Machine-learning estimates, not calculations

At the ML-estimated r2SCAN+rVV10 level, cubic Ir(111) on a monoclinic Sc2Si2O7(110) substrate (remark: this method failed a lab check: work of separation) shows an interface separation energy of 1.1 J/m^2.
According to ML-estimated r2SCAN+rVV10, rhombohedral RbSmO2(10-14) on a cubic ScPtSb(110) substrate has an interface separation energy of 1 J/m^2.
At the ML-estimated r2SCAN+rVV10 level, Pm-3m VIr3(110) on Fm-3m Au(100) shows an interface separation energy of 3.6 J/m^2.
At the ML-estimated r2SCAN+rVV10 level, a Sr(111) coating on NiSi2(110) (remark: this method has passed no lab check, and failed one on pairs that react) shows a work of interfacial separation per unit area of 2.1 J/m^2.